* RbAlF4 (001) on a LaPd3 (110) substrate: ML-r²SCAN+rVV10 (remark: this method failed a lab check) ideal work of separation 0.57 J/m2
* HfTe3 (001) on a ScAlN2 (010) [wurtzite (10-10)] substrate: ML-r²SCAN+rVV10 (remark: this method failed a lab check) ideal work of separation 0.75 J/m2
* CdO (100) on a MgSb2O6 (001) substrate, coincidence cell 2: ML-r²SCAN+rVV10 (remark: this method failed a lab check) ideal work of separation 1.56 J/m2
* TmN (100) on an YbSi2 (10-11) substrate: ML-r²SCAN+rVV10 (remark: this method failed a lab check) ideal work of separation 1.31 J/m2
* Pt (111) on a Hf2N2S (01-11) substrate: ML-r²SCAN+rVV10 (remark: this method failed a lab check) ideal work of separation 2.23 J/m2
* I4/mmm Dy2O2Te(101) on P63mc CdSe(10-10): ML-r²SCAN+rVV10 (remark: this method failed a lab check) ideal work of separation 0.72 J/m2
* CoF2 (100) on a KNdTe2 (0001) substrate: ML-r²SCAN+rVV10 (remark: this method failed a lab check) ideal work of separation 0.33 J/m2
* AuZn (111) on a Cu3PSe4 (110) substrate: ML-r²SCAN+rVV10 (remark: this method failed a lab check) ideal work of separation 1.03 J/m2
* Al (100) on a fluorite-type PbO2 (110) substrate, coincidence cell 2: ML-r²SCAN+rVV10 (remark: this method failed a lab check) ideal work of separation 5.41 J/m2
* MgB7 (010) on a Lu2O3 (110) substrate: ML-r²SCAN+rVV10 (remark: this method failed a lab check) ideal work of separation 2.16 J/m2
* P21/c NdSe2(100) on P4mm BaTiO3(110), fit 2: ML-r²SCAN+rVV10 (remark: this method failed a lab check) ideal work of separation 1.06 J/m2
* R3m KNO3(11-20) on Pm-3m RuAl(111): ML-r²SCAN+rVV10 (remark: this method failed a lab check) ideal work of separation 1.35 J/m2
* t-ZrO2 (001) on a TiC (100) substrate, coincidence cell 2: ML-r²SCAN+rVV10 (remark: this method failed a lab check) ideal work of separation 1.65 J/m2
* Zr3GeO8 (001) on a ZrGe (001) substrate: ML-r²SCAN+rVV10 (remark: this method failed a lab check) ideal work of separation 1.85 J/m2
* Pm-3m BaZrO3(110) on P4/nmm LaOF(101): ML-r²SCAN+rVV10 (remark: this method failed a lab check) ideal work of separation 1.73 J/m2
* In (110) on a RuAl (110) substrate: ML-r²SCAN+rVV10 (remark: this method failed a lab check) ideal work of separation 2.61 J/m2
* I-42d CuInTe2(110) on P-6m2 InSe(0001): ML-r²SCAN+rVV10 (remark: this method failed a lab check) ideal work of separation 0.20 J/m2
* Cu (111) on a TeO3 (11-20) substrate: ML-r²SCAN+rVV10 (remark: this method failed a lab check) ideal work of separation 2.68 J/m2
* MgAl2O4 (110) on a Ta2O5 (110) substrate: ML-r²SCAN+rVV10 (remark: this method failed a lab check) ideal work of separation 1.84 J/m2
* Fm-3m Rh(110) on I4/mmm Gd2BiO2(001): ML-r²SCAN+rVV10 (remark: this method failed a lab check) ideal work of separation 3.61 J/m2
* P63/mmc Zr3Al3C5(0001) on F-43m CdSe(110): ML-r²SCAN+rVV10 (remark: this method failed a lab check) ideal work of separation 1.50 J/m2
* Pd (100) on a TbAs (100) substrate: ML-r²SCAN+rVV10 (remark: this method failed a lab check) ideal work of separation 2.93 J/m2
* Ir2Si (010) on a LaCuO3 (01-12) substrate: ML-r²SCAN+rVV10 (remark: this method failed a lab check) ideal work of separation 4.11 J/m2
* YIr2 (110) on an Ag3AsS3 (11-20) substrate: ML-r²SCAN+rVV10 (remark: this method failed a lab check) ideal work of separation 2.64 J/m2
* Fm-3m HfO2(110) on P43212 ZnP2(001): ML-r²SCAN+rVV10 (remark: this method failed a lab check) ideal work of separation 0.98 J/m2
* VB2 (10-12) on a Mg3Nb6O11 (11-20) substrate: ML-r²SCAN+rVV10 (remark: this method failed a lab check) ideal work of separation 2.90 J/m2
* hexagonal BN (0001) on a Si (110) substrate: ML-r²SCAN+rVV10 (remark: this method failed a lab check) ideal work of separation 0.26 J/m2
* MgCu2 (111) on a Sr2B2O5 (001) substrate: ML-r²SCAN+rVV10 (remark: this method failed a lab check) ideal work of separation 1.03 J/m2
* CoSi (100) on a LiPd (10-10) substrate: ML-r²SCAN+rVV10 (remark: this method failed a lab check) ideal work of separation 3.06 J/m2
* Fe (110) on a ThGe (100) substrate: ML-r²SCAN+rVV10 (remark: this method failed a lab check) ideal work of separation 3.01 J/m2
* In (001) on a BeSe (111)A substrate: ML-r²SCAN+rVV10 (remark: this method failed a lab check) ideal work of separation 0.60 J/m2
* CoGa (110) on a ThSiO4 (110) substrate: ML-r²SCAN+rVV10 (remark: this method failed a lab check) ideal work of separation 0.82 J/m2